ML estimates for real and hypothetical materials (not first-principles results)

ML-r²SCAN+U predicts that NaNi6O7 (#148) has a shear modulus of 92 GPa. ML-r²SCAN gives Ca6NbO8 (#65) a shear modulus of 71 GPa. ML-r²SCAN predicts that holmium orthocobaltite (#221) has a shear modulus of 136 GPa. ML-r²SCAN gives La6PdRh (#148) a shear modulus of 12.3 GPa. ML-r²SCAN predicts that HfTiAg2 (#99) has a shear modulus of 53 GPa. ML-r²SCAN gives Sc4SbAg (I422) a shear modulus of 34.3 GPa. ML-r²SCAN gives Sr2ScHf2ON4 (R3m) a shear modulus of 126 GPa. ML-r²SCAN+rVV10 predicts that Cs4RbTe3IrRh (#2) has a shear modulus of 7.8 GPa.